Source of all values: a machine-learned model estimating the named method's output, not calculations or measurements. Some random noise has been added.

The predicted pairwise binding energy for Si (Fd-3m) containing Ag at a site normally held by Si and substitutional Cr on the Si site as nearest neighbours (remark: all defects neutral), using surrogate HSE06, is 0.69 eV.
With the surrogate HSE06 functional, the complex binding energy (sum of the two neutral formation energies minus that of the neutral pair) for GaP (F-43m) with a single N atom replacing P sitting right next to one La atom in place of a host Ga atom works out to about 1.4 eV.
For reference, the surrogate r2SCAN dopant segregation energy (best interface site relative to the semiconductor interior, negative if the interface is preferred) for substitutional N at the interface of amorphous Al2Si2O7 on Ge(001) (remark: an idealized interface; a learned potential made the glass) is -1.01 eV.
Here the film-substrate work of separation (including relaxation, with the impurity remaining on the surface where it is more stable) for the Ru(0001)/Hf-ended HfB2(0001) (aluminium diboride structure) interface after the addition of 3.4 O atoms per square nanometre (remark: not checked against measurements) is given by surrogate r2SCAN as 3.19 J/m2.
As for germanium containing one W atom in an interstitial position attached to the Zn4V complex, the interstitial binding energy (relative to the existing neutral cluster and a distant neutral interstitial, positive if bound) with surrogate HSE06 comes out at 2.5 eV.
Surrogate HSE06 predicts the pair binding energy (energy of the isolated neutral defects minus that of the neutral pair) for Co at an interstitial site as a nearest neighbour of the F-on-O substitution in In2O3 (Ia-3) to be -0.42 eV.
Here the complex binding energy (sum of the two neutral formation energies minus that of the neutral pair) for the Al interstitial immediately neighbouring Ge on the In sublattice in InP is given by surrogate HSE06 as 0.3 eV.
The complex binding energy (sum of the two neutral formation energies minus that of the neutral pair) for substitutional Mo with substitutional F on the Ge site as its nearest neighbour in Ge (Fd-3m), according to surrogate HSE06, is 1.8 eV.
Next is a complex of the Cr-on-Ge substitution and H at an interstitial site at nearest-neighbour separation in SiGe, ordered as zinc blende (the real alloy is random), where surrogate HSE06 puts the pair dissociation energy (energy needed to split the neutral pair into isolated neutral defects) at 2.2 eV.
For the Mg-on-Si substitution at the LaNi3/Si(111) interface (remark: an idealized interface), surrogate r2SCAN gives the interface segregation energy (lowest-energy interface site minus semiconductor bulk site) as -3.6 eV.
Next is Y at a site normally held by La in the first coordination shell of the Ga-on-La substitution in La2O3, where surrogate HSE06 puts the pairing energy (isolated neutral defects minus neutral pair, positive if bound) at 0.8 eV.
System: a single Cr interstitial as a nearest neighbour of the Ag interstitial in germanium; functional: surrogate HSE06; binding energy (cost of moving the two defects far apart, all species neutral): about 0.7 eV.
